Properties predicted by machine learning (not first-principles results):

* orthorhombic CaFeNi₄ in Cmmm: ML-DFT-r2SCAN lowest plasmon excitation energy 8.8 eV
* orthorhombic Fr₅K₈Rb₁₂H₂₅ in Pnnm: ML-r2SCAN + spin-orbit coupling magnitude of the valence-band spin splitting 0.00 meV
* orthorhombic K₂PdSe₂ in Immm: ML-DFT-HSE06 estimated smallest valence-to-conduction band separation at the same k-point 2.40 eV
* monoclinic BiV₂O₄ in Cc: ML-DFT-r2SCAN paramagnetic Curie–Weiss temperature 3 K